Surrogate-model predictions

Calculations on hexagonal Dy (0001) on a wurtzite-derived Mg2PN3 (100) substrate with surrogate r²SCAN+rVV10 (remark: this method failed a lab check: work of separation) yield a work of interfacial separation of 1.78 J m⁻².
With surrogate r²SCAN+rVV10, we obtain for rock-salt NbN (100) on an orthorhombic Na2PtO2 (011) substrate (remark: this method failed a lab check: work of separation) a work of interfacial separation of 0.8 J m⁻².
Calculations on Pm-3m NiAl(110) on Fm-3m KH(100) with surrogate r²SCAN+rVV10 (remark: this method failed a lab check: work of separation) yield a work of interfacial separation of 0.49 J m⁻².
With surrogate r²SCAN+rVV10, we obtain for P4/mmm CoPt(001) on I4mm BaSrTi2O6(110) [perovskite (100)] (remark: this method failed a lab check: work of separation) a work of interfacial separation of 1.94 J m⁻².
Calculations on Fm-3m ThN(110) on Pnma Nb2C(100) with surrogate r²SCAN+rVV10 yield a work of interfacial separation of 4.25 J m⁻².
Calculations on P4/nmm BaHBr(001) on P63mc MgTe(10-10) with surrogate r²SCAN+rVV10 yield a work of interfacial separation of 0.25 J m⁻².
With surrogate r²SCAN+rVV10, we obtain for cubic InAs (100) on a B3 AlSb (110) substrate a work of interfacial separation of 0.89 J m⁻².
Calculations on InSe (0001) (P-6m2) on a trigonal MgCl2 (0001) substrate with surrogate r²SCAN+rVV10 yield a work of interfacial separation of 0.15 J m⁻².
With surrogate r²SCAN+rVV10, we obtain for cubic LaCd (110) on a cubic ScNiBi (110) substrate (remark: this method failed a lab check: work of separation) a work of interfacial separation of 1.93 J m⁻².
With surrogate r²SCAN+rVV10, we obtain for trigonal SiTe2 (01-11) on a tetragonal Sn (100) substrate a work of interfacial separation of 0.56 J m⁻².
With surrogate r²SCAN+rVV10, we obtain for bcc Cs (110) on a cubic CoGa (110) substrate a work of interfacial separation of 0.96 J m⁻².
Calculations on hexagonal Ru2B3 (10-12) on a tetragonal Ba2ZrO4 (110) substrate with surrogate r²SCAN+rVV10 (remark: this method failed a lab check: work of separation) yield a work of interfacial separation of 1.81 J m⁻².